Surrogate-model predictions

tetragonal ScPO₄(110)/monoclinic CaAl₄O₇(110)
functional: ML-estimated r2SCAN+rVV10
ideal work of separation: 1.88 J m⁻²

hexagonal PtSb(101̄0)/cubic AlAs(110)
functional: ML-estimated r2SCAN+rVV10
remark: this method failed a lab check: work of separation
ideal work of separation: 1.35 J m⁻²

cubic LaCd(111)/rhombohedral Ba₃V₂O₈(0001)
functional: ML-estimated r2SCAN+rVV10
remark: this method failed a lab check: work of separation
ideal work of separation: 1.32 J m⁻²

cubic Au(111)/orthorhombic YFeO₃(110)
functional: ML-estimated r2SCAN+rVV10
remark: this method failed a lab check: work of separation
ideal work of separation: 0.92 J m⁻²

cubic ZrRu(100)/cubic LaMg(100)
functional: ML-estimated r2SCAN+rVV10
ideal work of separation: 3.61 J m⁻²

orthorhombic TaNi₃(001)/tetragonal Co₂B(110)
functional: ML-estimated r2SCAN+rVV10
ideal work of separation: 4.58 J m⁻²

cubic Pd(111)/hexagonal Cr₂AlC(0001)
functional: ML-estimated r2SCAN+rVV10
ideal work of separation: 6.05 J m⁻²

Fd-3m LaRh2(111) on P3121 IrGe4(0001)
functional: ML-estimated r2SCAN+rVV10
ideal work of separation: 3.3 J m⁻²

hexagonal Mg(0001)/cubic KH(100)
functional: ML-estimated r2SCAN+rVV10
remark: this method failed a lab check: work of separation
ideal work of separation: 0.37 J m⁻²

orthorhombic Rh₂O₃(001)/cubic CdS(110)
functional: ML-estimated r2SCAN+rVV10
ideal work of separation: 1.13 J m⁻²

cubic Li(100)/rhombohedral PtCoO₂(0001)
functional: ML-estimated r2SCAN+rVV10
ideal work of separation: 4.79 J m⁻²

cubic YH₂(111)/cubic GaP(111)B
functional: ML-estimated r2SCAN+rVV10
remark: this method failed a lab check: work of separation
ideal work of separation: 2.06 J m⁻²